| compound | functional | interfacial energy [J/m^2] |
|---|---|---|
| interface between Lu and diamond(001) | ML-r²SCAN | 1.8 |
| interface between Ti2Pd3 and CdSe(0001) | ML-r²SCAN | 0.2 |